Surrogate-model predictions

crystal & functional & remark & W$_{sep}$ [J m⁻²] \\
\hline
LaBi (100) (Fm$\bar{3}$m) grown on BAs (100) (F$\bar{4}$3m) & ML-estimated r2SCAN+rVV10 & this method failed a lab check: work of separation & 1.37 \\
NbRu (111) (P4/mmm) grown on PtIn$_2$ (110) (Fm$\bar{3}$m) & ML-estimated r2SCAN+rVV10 & - & 3.13 \\
Cr (110) (Im$\bar{3}$m) grown on AlInP$_2$ (100) (P$\bar{4}$m2) [zincblende (110)] & ML-estimated r2SCAN+rVV10 & this method failed a lab check: work of separation & 2.65 \\
InBi (001) (P4/nmm) grown on Zr$_3$Te (100) (I$\bar{4}$) & ML-estimated r2SCAN+rVV10 & - & 1.88 \\
P21/m Ir4Si5(001) on Fm-3m Cu(111) & ML-estimated r2SCAN+rVV10 & - & 3.12 \\
Ag (111) (Fm$\bar{3}$m) grown on NbAs (101) (I4$_1$md) & ML-estimated r2SCAN+rVV10 & - & 1.88 \\
NbRh$_3$ (100) (Pm$\bar{3}$m) grown on PtSn (10$\bar{1}$0) (P6$_3$/mmc) & ML-estimated r2SCAN+rVV10 & - & 2.99 \\
Pmmn Cu3Al(021) on P-3m1 PtTe2(0001) & ML-estimated r2SCAN+rVV10 & - & 1.11 \\
ScGe$_2$ (021) (Cmcm) grown on RbHoO$_2$ (10$\bar{1}$4) (R$\bar{3}$m) & ML-estimated r2SCAN+rVV10 & this method failed a lab check: work of separation & 0.7 \\
Cu$_3$Au (100) (Pm$\bar{3}$m) grown on BaO (100) (Fm$\bar{3}$m) & ML-estimated r2SCAN+rVV10 & this method failed a lab check: work of separation & 1 \\
Au (100) (Fm$\bar{3}$m) grown on AlTi$_4$N$_3$ (0001) (P6$_3$/mmc) & ML-estimated r2SCAN+rVV10 & - & 4.44 \\
InGaSb$_2$ (100) (P$\bar{4}$m2) [zincblende (110)] grown on GaS (0001) (P6$_3$/mmc) & ML-estimated r2SCAN+rVV10 & - & 0.19 \\
ErSb (100) (Fm$\bar{3}$m) grown on CdS (10$\bar{1}$0) (P6$_3$mc) & ML-estimated r2SCAN+rVV10 & this method failed a lab check: work of separation & 0.76 \\
P63/mmc Ru(10-10) on R-3m B6O(01-12) & ML-estimated r2SCAN+rVV10 & this method failed a lab check: work of separation & 3.68 \\
Cmcm Fe3Al2Si4(001) on P21/m MoTe2(001) & ML-estimated r2SCAN+rVV10 & - & 1.34 \\
Th (100) (Fm$\bar{3}$m) grown on Nb$_2$O$_5$ (001) (C2/c) & ML-estimated r2SCAN+rVV10 & this method failed a lab check: work of separation & 2.58 \\